About these data: all values are estimated by a machine-learned model of the named method and are neither calculated nor measured. Some random noise has been added.

Next is interstitial Nb attached to a complex of one vacancy and two N on adjoining lattice sites in silicon, where surrogate HSE06 puts the incremental binding energy (separate cluster and interstitial minus the combined complex, all neutral) at 2.3 eV.
The surrogate r2SCAN result for the separation energy per unit area (after relaxation, impurity kept on the side that minimizes the energy) of a layer of Na(110) on a substrate of corundum-type Al2O3(0001) with 6.1e14 Mn atoms per square centimetre sandwiched between them (remark: not checked against measurements) is 0.93 J/m2.
Based on surrogate r2SCAN, the interfacial work of separation (both surfaces relaxed, impurity retained by the one that binds it more strongly) for Ag(001) on Ta-ended TaN(0001) (ε-TaN structure) with F at 0.87 monolayer coverage where the two meet (remark: not checked against measurements) is estimated at 0.2 J/m2.
When a film of Au(111) on zircon-type YVO4(100) with a sheet density of 4.5e14 Cl atoms per cm² at the interface (remark: this method failed a lab check: a work of adhesion's change between two substrates) is treated with surrogate r2SCAN+rVV10, the relaxed separation work is about 0.4 J/m².
Surrogate HSE06 | a single Pd interstitial adjacent to the La_Sn substitutional defect in SnO | defect binding energy (pair and separate parts all uncharged, positive means bound) | 0.8 eV
Entry for substitutional In on the Si site with the Br-on-Si substitution as its nearest neighbour in SiGe: surrogate HSE06 neutral-pair binding energy (positive when the pair is more stable than its separate neutral parts) = about 1.2 eV.
Using surrogate r2SCAN+rVV10, we find that the relaxed separation work for the interface between RuAl(110) and LaScO3(001) (orthorhombic perovskite structure) containing 13.9 atoms/nm² of Si (remark: this method failed a lab check: a work of adhesion's change between two substrates) is 1.7 J/m².
The surrogate r2SCAN data give the dopant segregation energy (positive if the dopant prefers the semiconductor interior to every interface site) for V5Si3 on Ge(001) with a single Ta interstitial at the interface (remark: an idealized interface) as about -3.51 eV.
For the Be(0001)/rutile-type MgF2(101) interface after the addition of Cl at 1/4 monolayer coverage (remark: not checked against measurements), the surrogate r2SCAN relaxed film-substrate work of separation is about 0.15 J/m².
If you need the relaxed separation work for Cu(111) bonded to zircon-type HfSiO4(100) with 1.4e15 atoms/cm² of Al in between (remark: this method failed a lab check: a work of adhesion's change between two substrates), surrogate r2SCAN+rVV10 gives about 0.9 J/m2.
Method: surrogate HSE06; property: defect-defect binding energy; structure: an interstitial Au atom and the N_Sb substitutional defect side by side in GaSb (remark: all defects neutral); value: about 1.4 eV.
The surrogate r2SCAN+rVV10 data give the relaxed work of separation (impurity left on the energetically preferred surface) for MoSi2(101) (molybdenum disilicide structure) coated with Al(111), with S at an areal density of 4.9 nm^-2 at the boundary (remark: this method has passed no lab check, and failed one on pairs that react) as about 1.1 J/m2.
The entry for Hf at an interstitial site next to a single Zn atom replacing Si in 4H-SiC records the surrogate HSE06 neutral complex binding energy as about 4.82 eV.
Estimated binding energy (drop in energy from two distant neutral defects to one neutral pair) for one B atom in place of a host Si atom and the Ba-on-Ge substitution on neighbouring sites in SiGe, ordered as zinc blende (the real alloy is random) (surrogate HSE06): 1.05 eV.
According to surrogate HSE06, the pair binding energy (neutral charge states, negative if unbound) for B on the Ge sublattice with a single Pd atom replacing Ge as its nearest neighbour in SiGe equals 0.21 eV.
